Machine-learning estimates, not calculations

{"formula": "monoclinic HfO2", "case": "nearest-neighbour pair of W substituting for Hf and an interstitial Mn atom", "xc": "ML-HSE06", "neutral complex dissociation energy [eV]": 0.54}
{"formula": "wurtzite AlN", "sg": "P63mc", "case": "nearest-neighbour pair of Y substituting for Al and K occupying one Al site", "xc": "surrogate HSE06", "binding energy (positive if they attract) (Fermi level at mid-gap) [eV]": 0.06}
{"formula": "SiGe, ordered as zinc blende (the real alloy is random)", "case": "N_i-Si_i complex", "xc": "surrogate HSE06", "fixed-charge binding energy (q = -1) [eV]": 1.52}
{"formula": "β-Ga2O3", "case": "Li replacing a Ga atom next to Nb substituting for Ga", "xc": "estimated HSE06", "charge-neutral pair binding energy [eV]": 5.52}
{"formula": "4H-SiC", "case": "Cl in place of one Si atom next to Sc substituting for Si", "xc": "surrogate HSE06", "pair binding energy for a Fermi level at the valence band's top [eV]": 1.08}
{"formula": "wurtzite GaN", "case": "Nb occupying one Ga site directly beside one C atom in place of a host N atom", "xc": "ML-predicted HSE06", "fixed-charge binding energy (q = 0) [eV]": 0.81}
{"formula": "CuAu-I ordered InGaAs2", "sg": "P-4m2", "case": "sodium replacing a gallium atom next to the arsenic vacancy, an ordered alloy", "xc": "ML-predicted HSE06", "binding energy of the pair in charge state +1 [eV]": 1.33}
{"formula": "θ-Al2O3", "case": "complex of As at an Al site and a Ge_Al substitution", "xc": "estimated HSE06", "pair binding energy for a Fermi level at mid-gap [eV]": 0.06}
{"formula": "germanium", "case": "Mg on Ge's site next to Sn on Ge's site", "xc": "ML-HSE06", "complex binding energy for total charge -2 [eV]": -0.1}
{"formula": "monoclinic ZrO2", "sg": "P21/c", "case": "nearest-neighbour pair of W on the Zr sublattice and Nb occupying one Zr site", "xc": "ML-predicted HSE06", "binding energy of the complex formed via Nb_Zr(+1) + W_Zr(+2) → Nb_Zr–W_Zr(+3) [eV]": -0.14}
{"formula": "bixbyite In2O3", "sg": "Ia-3", "case": "complex of Hf on the In site and a Mn_i interstitial", "xc": "ML-predicted HSE06", "binding energy evaluated at mid-gap [eV]": -0.74}
{"formula": "periclase (MgO)", "case": "Cl_O-Zn_Mg pair", "xc": "ML-predicted HSE06", "binding energy (positive if they attract) (Cl_O(+1) + Zn_Mg(+1) → Cl_O–Zn_Mg(+2)) [eV]": -0.01}
{"formula": "silicon", "case": "Au substituting for Si paired with a Cl interstitial", "xc": "surrogate HSE06", "binding energy of the complex formed via Au_Si(+1) + Cl_i(+1) → Au_Si–Cl_i(+2) [eV]": 0.67}
{"formula": "cubic BN", "case": "complex of Ge in place of one B atom and interstitial Be", "xc": "ML-HSE06", "fixed-charge binding energy (q = -1) [eV]": 1.68}
{"formula": "HfZrO4", "sg": "Pc", "case": "first-neighbour pair formed by F on the O sublattice and the B_Zr substitutional defect, an ordered alloy", "xc": "ML-predicted HSE06", "binding energy (Fermi level at mid-gap) [eV]": 0.82}